Calculated results with some random noise added

Compound, Symmetry, System, Functional, Remark, Result
LaAlO3, R-3c, "+1 state of vacancy-assisted F on O sites (with V_O), rhombohedral", approximate r2SCAN, At the highest saddle the closed shell isn't the lowest electronic state, long-range migration barrier (in all three dimensions) 2.49 eV
Si2N2O, -, "-2 state of C_int, orthorhombic", approximate r2SCAN, -, rate-limiting migration barrier (along [0 0 1]) 2.15 eV
SiC, -, "diffusing S interstitials carrying total charge 0, 4H", approximate r2SCAN, -, migration enthalpy (within the (0 0 1) plane) 1.47 eV
C, -, "vacancy-mediated N_C (V_C partner) in the 0 charge state, diamond-cubic, unpaired electrons: 1", approximate r2SCAN, -, migration barrier (in all three dimensions) 5.94 eV
HfO2, P21/c, "Al migration by the interstitial mechanism, monoclinic, charge +3", approximate r2SCAN, -, kinetic barrier to long-range diffusion (within the (1 0 0) plane) 2.87 eV
TiN, Fm-3m, "Al migration by the vacancy mechanism, rock-salt, on Ti's site, paired with a vacancy of Ti", approximate r2SCAN, "The lowest form has the vacancy as far from the guest as the definition allows, so they may repel, and be kept together only by the definition", rate-limiting migration barrier (in all three dimensions) 4.28 eV
bulk 2H-WS2, -, diffusing He interstitials in the 0 charge state, approximate HSE06, -, long-range migration barrier (within the (0 0 1) plane) 0.82 eV
AlAs, #216, "interstitial vanadium diffusion, zinc-blende, neutral, unpaired electrons: 5", approximate DFT-HSE06, -, migration barrier (in all three dimensions) 0.76 eV
BeO, -, "Cl on interstitial sites, q = +1, wurtzite", approximate r2SCAN, -, migration barrier (within the (0 0 1) plane) 1.92 eV
BN, F-43m, "interstitial Ru diffusion, zinc-blende, charge +1, unpaired electrons: 1", approximate r2SCAN, -, migration energy (in all three dimensions) 2.25 eV
GaSb, F-43m, "migration of interstitial Si, zinc-blende, charge 0", approximate r2SCAN, -, activation energy for migration (in all three dimensions) 1.05 eV
InP, F-43m, "interstitial oxygen diffusion, zinc-blende, charge 0", approximate r2SCAN, -, migration barrier (in all three dimensions) 1.87 eV